formula  space group  system  theory  result
CsRbK2I4  P2/m  (001) surface, from the bulk band edges  ML-r2SCAN+rVV10  valence band maximum below the vacuum level 5.4 eV
ordered SnSe<sub>0.75</sub>S<sub>1.25</sub>  R3m  interstitial S (S<sub>i</sub>) diffusion, path: the easiest  ML-r2SCAN+rVV10 on a learned potential's paths  E<sub>mig</sub> 0.8 eV